Surrogate-model predictions

According to ML-estimated r2SCAN+rVV10, TaB2(10-11)/PtGe2(110) has an interface separation energy of 2.1 J/m2.

At the ML-estimated r2SCAN+rVV10 level, HoS(100)/Zr3Te(100) shows an interface separation energy of 1.7 J/m2.

According to ML-estimated r2SCAN+rVV10, Ni3Sn4(20-1)/Li3N(10-10) (remark: this method failed a lab check: work of separation) has an interface separation energy of 1.2 J/m2.

According to ML-estimated r2SCAN+rVV10, Bi(0001) on KCl(001) (rock salt structure) (remark: this method failed a lab check: a work of adhesion's change between two substrates) has a work of interfacial separation per unit area of 0.2 J/m2.

At the ML-estimated r2SCAN+rVV10 level, SiGe(110)/rhombohedral LaAlO3(10-14) shows an interface separation energy of 2.2 J/m2.

At the ML-estimated r2SCAN+rVV10 level, Y2C(0001)/SrS(100) (remark: this method failed a lab check: work of separation) shows an interface separation energy of 0.6 J/m2.

According to ML-estimated r2SCAN+rVV10, P-3m1 Ag2F(10-10) on P4/mmm TiAl(101) has an interface separation energy of 3.2 J/m2.

According to ML-estimated r2SCAN+rVV10, TbMg(100)/K2S(111) (remark: this method failed a lab check: work of separation) has an interface separation energy of 0.6 J/m2.

At the ML-estimated r2SCAN+rVV10 level, Co2MnSi(110)/Bi2TeO5(100) (remark: this method failed a lab check: work of separation) shows an interface separation energy of 1.2 J/m2.

According to ML-estimated r2SCAN+rVV10, ZnCN2(110)/AlWO4(20-1) has an interface separation energy of 1 J/m2.

At the ML-estimated r2SCAN+rVV10 level, CuS2(100)/SnO(001) (remark: this method failed a lab check: work of separation) shows an interface separation energy of 0.4 J/m2.

At the ML-estimated r2SCAN+rVV10 level, Ni(111) bonded to B-terminated HfB2(0001) (remark: this method has passed no lab check, and failed one on pairs that react) shows a work of interfacial separation per unit area of 5.2 J/m2.

At the ML-estimated r2SCAN+rVV10 level, Fm-3m NbN(100) on P63/mmc Co(10-11) shows an interface separation energy of 2.8 J/m2.

According to ML-estimated r2SCAN+rVV10, Ibam Ba2ZnBi2(010) on Fm-3m NaI(100) has an interface separation energy of 0.3 J/m2.

According to ML-estimated r2SCAN+rVV10, BaAg5(0001)/Li(111) has an interface separation energy of 1.7 J/m2.

According to ML-estimated r2SCAN+rVV10, CuGaS2(101)/TcP3(100) has an interface separation energy of 0.8 J/m2.